| Formula | Space group | Theory | Constringence |
|---|---|---|---|
| C₁₈H₃₆Cl₄N₈O₆Sn | P1̄ | ML-r2SCAN+rVV10 shifted to the HSE06 gap | 39.4 |
| Ca2MgAl2B4O12 | P-1 | ML-r2SCAN with independent particles and HSE06's gap | 76 |
| Na₃CeTiBiO₇ | P1̄ | ML-r2SCAN shifted to the HSE06 gap | 16.4 |
| Gd2TiVO7 | Cm | ML-r2SCAN+U shifted to the HSE06 gap | 23.4 |
| FrScO₂ | I4̄2d | ML-r2SCAN shifted to the HSE06 gap | 37.1 |
| Ba2ScAlO5 | Cmc21 | ML-r2SCAN+rVV10 shifted to the HSE06 gap | 42.1 |
| CsInSiO4 | R3 | ML-r2SCAN shifted to the HSE06 gap | 45.5 |
| KRhS₂ | R3̄m | ML-r2SCAN shifted to the HSE06 gap | 6.03 |
| Sr₂OI₂ | Ibam | ML-r2SCAN+rVV10 shifted to the HSE06 gap | 28.2 |
| Zr₇RuMo₈O₃₂ | I4̄2m | ML-r2SCAN+U shifted to the HSE06 gap | 12.9 |
| CsTa(O2)2NCl | P212121 | ML-r2SCAN shifted to the HSE06 gap | 33.2 |
| RaSr₄Br₂Cl₈ | P2/c | ML-r2SCAN+rVV10 shifted to the HSE06 gap | 44.6 |
| Li₄Sr₃Br₁₀ | I4/mmm | ML-r2SCAN+rVV10 shifted to the HSE06 gap | 36.1 |
| Ba₅Zn₃Cu₂F₂₂ | C2 | ML-r2SCAN shifted to the HSE06 gap | 9.6 |
| BiFeTeO₆ | P2₁/c | ML-r2SCAN+U shifted to the HSE06 gap | 17.1 |
| Hf₂ZrO₃N₂ | P1̄ | ML-r2SCAN shifted to the HSE06 gap | 24.1 |
| (S₈)₃(SbI₃) | R3m | ML-r2SCAN+rVV10 shifted to the HSE06 gap | 10.9 |
| NaPrGeO₄ | Pc | ML-r2SCAN shifted to the HSE06 gap | 46.4 |
| C₁₄H₁₈N₆ | P1̄ | ML-r2SCAN+rVV10 shifted to the HSE06 gap | 28.9 |
| Mg₃Al₄Cr₂O₁₂ | P4/nmm | ML-r2SCAN+U shifted to the HSE06 gap | 52.4 |
| Bi₂ZrTiO₇ | Cm | ML-r2SCAN shifted to the HSE06 gap | 22.8 |
| Na₃V₅O₁₄ | P31m | ML-r2SCAN shifted to the HSE06 gap | 12.8 |
| Rb₆NaLi₂Sc₃I₁₈ | P1 | ML-r2SCAN+rVV10 shifted to the HSE06 gap | 12.7 |
| PuZn₂Cl₈ | I4̄2m | ML-r2SCAN shifted to the HSE06 gap | 11.6 |